Estimates from a network trained on simulations for real and hypothetical materials:

## AgBSe2 [Ibam]
ML-HSE06 results
high-frequency dielectric constant: 6.3

## TiNi4Al3 [R-3m]
ML-r²SCAN results
predicted bandgap: 0.0 eV

## amorphous Si0.65Nb0.29B0.06O2.115
ML-r2SCAN+rVV10 results
remark: a learned potential made the glass
formation energy E_f: -2.9 eV/atom

## SrAu2Sb2 [P2_1/m]
ML-PBEsol results
room-temperature resistivity: 40 uOhm cm

## SiGe2S4O2 [P-6m2]
ML-r²SCAN results
high-frequency dielectric constant: 4.1

## LiBaMgRuSi [P4/nmm]
ML-r²SCAN results
compression modulus: 33 GPa

## ZnTe(110)–YCu2 interface
ML-r2SCAN with HSE06 band edges results
remark: this method failed a lab check
electron Schottky barrier: 0.7 eV

## Pm-3n Nb3Sn(100) on R-3m Bi2Se3(0001)
ML-r2SCAN+rVV10 with HSE06 band edges results
remark: this method failed a lab check
electron Schottky barrier: -0.4 eV